# Values estimated by a neural network for known or invented materials

Q: What does ML-r²SCAN give for YScAg2 (P4/mmm)?
A: The compression modulus is 79 GPa.

Q: What does an ML model of the study of a defect (r2SCAN+rVV10, against HSE06's band edges) give for Ni on Cd's site in CdZn2Se3 (Cc) (remark: further charges may be stable)?
A: The mid-gap defect formation energy in the most favourable chemical-potential limit is 0.52 eV.